Estimated by a model fitted to DFT

Q: What does ML-estimated r²SCAN+rVV10 give for I41md TaP(103) on Fm-3m Cu(100)?
A: The work of separation is 2.88 J/m2.